compound	system	functional	heat of solution from its element [eV]
face-centered cubic Au	dilute solid solution of cobalt	ML-r2SCAN	0.64